Surrogate-model predictions

With estimated r²SCAN+rVV10, we obtain for Mg$_{2}$NF(001) [I4$_{1}$/amd] covered by AlAs(100) [F-43m] an ideal work of separation (W$_{sep}$) of 1.4 J m-2.

Calculations on CsO(010) [Immm] covered by InP(110) [F-43m] with estimated r²SCAN+rVV10 yield an ideal work of separation (W$_{sep}$) of 0.5 J m-2.

With estimated r²SCAN+rVV10, we obtain for OsAl$_{2}$(110) [I4/mmm] covered by Sr$_{2}$NI(10-14) [R-3m] an ideal work of separation (W$_{sep}$) of 1.2 J m-2.

Calculations on NbPd$_{3}$(001) [I4/mmm] covered by Ti$_{8}$C$_{5}$(01-12) [R-3m] with estimated r²SCAN+rVV10 yield an ideal work of separation (W$_{sep}$) of 3.9 J m-2.

Calculations on P4/mmm TiAlN2(001) [rock salt (100)] on R-3m Sb(01-15) with estimated r²SCAN+rVV10 yield an ideal work of separation (W$_{sep}$) of 1.2 J m-2.

With estimated r²SCAN+rVV10, we obtain for BiPO$_{4}$(10-10) [P3$_{1}$21] covered by PbS(100) [Fm-3m] an ideal work of separation (W$_{sep}$) of 0.3 J m-2.

Calculations on MgAg(100) [Pm-3m] covered by VB(010) [Cmcm] with estimated r²SCAN+rVV10 yield an ideal work of separation (W$_{sep}$) of 2.8 J m-2.

Calculations on P6/mmm YGa2(0001) on R-3m Ca2PI(0001) with estimated r²SCAN+rVV10 (remark: this method failed a lab check: work of separation) yield an ideal work of separation (W$_{sep}$) of 0.9 J m-2.

With estimated r²SCAN+rVV10, we obtain for Fm-3m ZrO2(110) on Fm-3m RbF(100) an ideal work of separation (W$_{sep}$) of 0.7 J m-2.

With estimated r²SCAN+rVV10, we obtain for HfO$_{2}$(101) [P4$_{2}$/nmc] covered by Ta(110) [Im-3m] (remark: this method failed a lab check: work of separation) an ideal work of separation (W$_{sep}$) of 2.2 J m-2.

With estimated r²SCAN+rVV10, we obtain for HoTl(110) [Pm-3m] covered by HfGe$_{2}$(021) [Cmcm] an ideal work of separation (W$_{sep}$) of 2 J m-2.

Calculations on Pd(001) on MoSi2(101) (molybdenum disilicide structure) with estimated r²SCAN+rVV10 (remark: this method has passed no lab check, and failed one on pairs that react) yield a separation work of 4.4 J m-2.

With estimated r²SCAN+rVV10, we obtain for Ti$_{3}$AlC(110) [Pm-3m] covered by Pd$_{7}$Se$_{4}$(010) [P2$_{1}$2$_{1}$2] an ideal work of separation (W$_{sep}$) of 4.9 J m-2.

Calculations on Ca(001) on SrMoO4(001) (scheelite structure) with estimated r²SCAN+rVV10 (remark: this method failed a lab check: a work of adhesion's change between two substrates) yield a separation work of 1.1 J m-2.

With estimated r²SCAN+rVV10, we obtain for Cu(110) [Fm-3m] covered by ScPd$_{3}$(110) [Pm-3m] an ideal work of separation (W$_{sep}$) of 3.3 J m-2.

With estimated r²SCAN+rVV10, we obtain for I4/m Nb4N5(001) on C2/m NbAs2(20-1) an ideal work of separation (W$_{sep}$) of 1.4 J m-2.

With estimated r²SCAN+rVV10, we obtain for the interface between Pt$_{3}$Sn(111) and LaGaO$_{3}$(120) (remark: this method failed a lab check: a work of adhesion's change between two substrates) a separation work of 1.3 J m-2.

With estimated r²SCAN+rVV10, we obtain for Fm-3m Au(100) on R-3m MoB2(10-11) an ideal work of separation (W$_{sep}$) of 3.2 J m-2.

Calculations on P6/mmm SrPd5(0001) on F-43m CdTe(111)B with estimated r²SCAN+rVV10 (remark: this method failed a lab check: work of separation) yield an ideal work of separation (W$_{sep}$) of 1.8 J m-2.

With estimated r²SCAN+rVV10, we obtain for MgMoN$_{2}$(0001) [P6$_{3}$/mmc] covered by ZrB$_{12}$(111) [Fm-3m] (remark: this method failed a lab check: work of separation) an ideal work of separation (W$_{sep}$) of 2.8 J m-2.

With estimated r²SCAN+rVV10, we obtain for RbLaSe$_{2}$(10-14) [R-3m] covered by CaCN$_{2}$(01-12) [R-3m] an ideal work of separation (W$_{sep}$) of 0.4 J m-2.

With estimated r²SCAN+rVV10, we obtain for MgAl$_{2}$Se$_{4}$(0001) [R-3m] covered by Ca$_{2}$SnO$_{4}$(010) [Pbam] an ideal work of separation (W$_{sep}$) of 0.3 J m-2.

Calculations on AgYTe$_{2}$(101) [P-42$_{1}$m] covered by ScSi(010) [Cmcm] with estimated r²SCAN+rVV10 (remark: this method failed a lab check: work of separation) yield an ideal work of separation (W$_{sep}$) of 0.9 J m-2.

With estimated r²SCAN+rVV10, we obtain for Fm-3m LaH2(111) on C2/m Nb2Se(001) an ideal work of separation (W$_{sep}$) of 1.3 J m-2.